Machine-learning estimates, not calculations

{"compound": "2H-WSe2", "space_group": "P63/mmc", "system": "C on Se's site next to Zn on W's site", "method": "surrogate hybrid DFT (HSE06)", "binding energy (positive if they attract) (C_Se(-1) + Zn_W(-2) → C_Se–Zn_W(-3)) [eV]": -0.53}
{"compound": "α-tin monoxide", "space_group": "P4/nmm, no. 129", "system": "beryllium in an interstitial position neighboring lithium in an interstitial position", "method": "ML-predicted hybrid DFT (HSE06)", "binding energy (positive if they attract) (Be_i(+2) + Li_i(+1) → Be_i–Li_i(+3)) [eV]": -0.26}
{"compound": "disilicon dinitride oxide (Si2N2O)", "space_group": "Cmc21, no. 36", "system": "boron atom occupying a silicon lattice site neighboring an indium atom occupying a silicon lattice site", "method": "ML-predicted hybrid DFT (HSE06)", "binding energy (positive if they attract) (Fermi level at the valence band's top) [eV]": 0.96}
{"compound": "wurtzite gallium nitride", "space_group": "P63mc, no. 186", "system": "phosphorus atom occupying a nitrogen lattice site neighboring manganese in an interstitial position", "method": "ML-predicted hybrid DFT (HSE06)", "binding energy (positive if they attract) (Fermi level at the conduction band's bottom) [eV]": 0.21}